Approximate values: calculated results with some random noise added.

For the segregation energy from the bulk of Ga for Si in plane 3 (site 1, with 4 Si as neighbours) at a contact of amorphous Ti0.50Si0.50 on Si, sample 1, approximate r²SCAN (VASP, relaxed) yields -1.07 eV.
In this work, the hole barrier from the first layer into the second for the interface of AlSb0.25As0.75 with GaSb0.8125As0.1875, coherently strained to (001)-oriented InP at the approximate HSE06+SOC level is about -0.9 eV.
Applied to a bilayer with GaSe on top of WTe2 (remark: this method failed a lab check: barrier for holes), approximate r²SCAN+rVV10 with HSE06 band edges gives the hole barrier from the lower sheet into the upper as 1.53 eV.
Going by approximate HSE06+SOC, the shift of the electron barrier for a-Ti0.50(Si,Ge)0.50/Si0.5Ge0.5 (contact sample 2, dopant: S on Ge, plane 4, site 4, NN: 3 Ge, 1 Si) should be -0.40 eV.
The approximate r²SCAN+rVV10 result for the unrelaxed work of separation of monolayer MoS2 contacted by Cr(100) (remark: the sheet didn't stay whole) is about 3.00 J/m².
According to approximate DFT-HSE06, the transition level below conduction band (-2/-3) for a P_Si-V_Si pair in zinc-blende SiGe (an ordered alloy) (remark: P_Si–v_Si(-2) can rearrange into a lower defect; P_Si–v_Si(-3) can rearrange into a lower defect; P_Si–v_Si can rearrange into a lower defect) equals 0.09 eV.
In this work, the transition level above valence band (+3/+2) for a C_O-Sc_Hf pair in HfZrO4 (hafnium zirconate) (Pc, no. 7, an ordered alloy) (remark: the host may rearrange around C_O–Sc_Hf(+3)) at the approximate DFT-r2SCAN level is 2.30 eV.
For a system consisting of the As-doped a-Y0.33Si0.67/Si contact (sample 4, dopant on Si site 3 in the film, coordination 3 Y + 3 Si), the approximate HSE06+SOC segregation energy from the bulk is about -1.38 eV.
Within the approximate DFT-r2SCAN approximation, the upper bound on the migration barrier (in all three dimensions) for Ni migration by the interstitial mechanism in YOF (R-3m, rhombohedral, charge 0) takes the value 1.4 eV.
Using approximate DFT-HSE06, we find that the migration barrier (in all three dimensions) for Mn interstitial migration in 3C-carborundum (doubly positive, unpaired electrons: 5) is 2.62 eV.
Approximate r²SCAN+rVV10 with HSE06 band edges | a bilayer with BN on top of W0.5Mo0.5Se2 | electron barrier from the lower sheet into the upper | about 2.6 eV
